Surrogate-model predictions

compound; method; remark; work of separation W_sep [J/m²]
Im-3m Na(100) on C2/m SrBi2O4(100); surrogate r2SCAN+rVV10; this method failed a lab check: work of separation; 0.31
cubic ScPt(111)/hexagonal TaSi2(0001); surrogate r2SCAN+rVV10; -; 3.6
C2/m Ni3Sn4(100) on P21/c Sr2B2O5(100); surrogate r2SCAN+rVV10; this method failed a lab check: work of separation; 0.91
β-Li3Sb(110)/MoSi2-type OsAl2(001); surrogate r2SCAN+rVV10; -; 1.4
R-3m RbDyO2(0001) on F-43m InP(100); surrogate r2SCAN+rVV10; -; 0.44
body-centered cubic Mo(100)/tetragonal Mo2B(101); surrogate r2SCAN+rVV10; -; 5.59
tetragonal WSi2(001)/orthorhombic K2PtS2(001); surrogate r2SCAN+rVV10; this method failed a lab check: work of separation; 0.35
Mn5Si3-type Y5Si3(10-10)/tetragonal NbAs(101); surrogate r2SCAN+rVV10; -; 2.78